Estimated by a model fitted to DFT

Crystal  Functional  Remark  Ideal work of separation (W_sep) [J/m²]
hexagonal Be(0001)/rock-salt MgO(100) interface  ML-predicted r2SCAN+rVV10  this method failed a lab check: work of separation  0.62
P63/mmc PtSb(10-11) on P63/mmc PtSn(10-11)  ML-predicted r2SCAN+rVV10  -  2.74
Pnma Bi2S3(100) on Fm-3m Rb2PtCl6(110)  ML-predicted r2SCAN+rVV10  -  0.18
CsCl-type TlCl(110)/trigonal Ag2BaS2(0001) interface  ML-predicted r2SCAN+rVV10  -  0.6
Pm-3m Sr3BiN(110) on Pm-3m BaZrO3(100)  ML-predicted r2SCAN+rVV10  -  1.61
P-62m Pd2Si(11-21) on R-3m Sr3V2O8(0001)  ML-predicted r2SCAN+rVV10  this method failed a lab check: work of separation  0.79
tetragonal TaO2(100)/trigonal Sb2Te(0001) interface  ML-predicted r2SCAN+rVV10  -  0.25
R-3m MgCN2(01-12) on I4/mmm Ba2ZrS4(001)  ML-predicted r2SCAN+rVV10  -  0.75